Surrogate-model predictions

Crystal, Theory, Remark, Ideal work of separation (W_sep) [J m-2]
Fm-3m Pd(111) on I4/mmm Ca4Bi2O(001), ML-estimated r2SCAN+rVV10, this method failed a lab check: work of separation, 2.07
inverse perovskite Ti3InN(100)/orthorhombic YGe(001) interface, ML-estimated r2SCAN+rVV10, -, 2.42